Learned estimates of DFT results for possibly hypothetical materials (not first-principles results)

ML-r2SCAN meta-GGA gives cubic Tl3Tc3Te6Pt3Rh7 in #216 a density of 10.8 g/cm³.